ML estimates for materials that may not exist (not simulated directly).

We ran ML-r2SCAN on Sc2ZnGa5 [Pbam, #55] and found that its interband ε2 (1.25 eV) is 23.
When CaCd2 [P-31m, #162] is calculated with ML-r2SCAN, the interband ε2 (1.25 eV) is 31.
We ran ML-r2SCAN on Y2TiSnN [P4/mmm, #123] and found that its interband ε2 (1.25 eV) is 21.
When BaPtAg [P2_1/c, #14] is calculated with ML-r2SCAN, the interband ε2 (1.25 eV) is 16.
When Y2Cu16Zn [R3m] is calculated with ML-r2SCAN, the interband ε2 (1.25 eV) is 23.
When FePtGe2 [Pmc2_1, #26] is calculated with ML-r2SCAN, the interband ε2 (1.25 eV) is 28.
When Ti2VZn2Cu2Ru3Pb [P21/c] is calculated with ML-r2SCAN, the interband ε2 (1.25 eV) is 34.
We ran ML-r2SCAN on PdZr4Zn3 [P4/mmm, #123] and found that its interband ε2 (1.25 eV) is 32.
We ran ML-r2SCAN on Y2AlSe6 [C2/m, #12] and found that its interband ε2 (1.25 eV) is 1.4.
We ran ML-r2SCAN on Pd12Pt5Au [C2/m, #12] and found that its interband ε2 (1.25 eV) is 37.
When La2YScSb4 [P2/m, #10] is calculated with ML-r²SCAN+rVV10, the interband ε2 (1.25 eV) is 15.
When Ca2LaSi6Ir3Pt3 [I4/mmm, #139] is calculated with ML-r2SCAN, the interband ε2 (1.25 eV) is 23.
When RhIrIn6 [Cmmm] is calculated with ML-r2SCAN, the interband ε2 (1.25 eV) is 18.
We ran ML-r2SCAN on Y20V5Bi3Te4As2Se6 [Cm, #8] and found that its interband ε2 (1.25 eV) is 14.
We ran ML-r2SCAN on Nb3Cr4 [I4/mmm] and found that its interband ε2 (1.25 eV) is 31.
We ran ML-r2SCAN on Mg3GaSn17Pt [Pm, #6] and found that its interband ε2 (1.25 eV) is 56.
We ran ML-r2SCAN on La12TeSi6 [Im-3, #204] and found that its interband ε2 (1.25 eV) is 28.
When SrScNbCu5Ge3 [R3m, #160] is calculated with ML-r2SCAN, the interband ε2 (1.25 eV) is 21.
When Sc4PtIn12 [Im-3m] is calculated with ML-r2SCAN, the interband ε2 (1.25 eV) is 42.
When BaPb2 [P-3m1, #164] is calculated with ML-r2SCAN, the interband ε2 (1.25 eV) is 23.
When Mg2Ag3 [R3m] is calculated with ML-r2SCAN, the interband ε2 (1.25 eV) is 10.
We ran ML-r2SCAN on MgRhSn4 [I4/mcm] and found that its interband ε2 (1.25 eV) is 38.
We ran ML-r2SCAN on Sc5MgRu6 [Immm] and found that its interband ε2 (1.25 eV) is 12.
When CrFe7Pd3Au5 [P6_222, #180] is calculated with ML-r2SCAN, the interband ε2 (1.25 eV) is 33.
When Ti2TcNi2Zn2 [R-3m, #166] is calculated with ML-r2SCAN, the interband ε2 (1.25 eV) is 28.
We ran ML-r2SCAN on Ag3SnRu4 [C2/m] and found that its interband ε2 (1.25 eV) is 41.
When Li2CdSn [Fm-3m, #225] is calculated with ML-r2SCAN, the interband ε2 (1.25 eV) is 13.
We ran ML-r2SCAN on Pt2In [Immm, #71] and found that its interband ε2 (1.25 eV) is 27.
When Al11CrPdAu [P4/m, #83] is calculated with ML-r2SCAN, the interband ε2 (1.25 eV) is 43.
When Pt2Ag3Ni4 [C2/m, #12] is calculated with ML-r2SCAN, the interband ε2 (1.25 eV) is 33.
When CrZnBi [Fddd, #70] is calculated with ML-r2SCAN, the interband ε2 (1.25 eV) is 35.
When Sr7La14AsP3Rh14 [P-6m2, #187] is calculated with ML-r2SCAN, the interband ε2 (1.25 eV) is 22.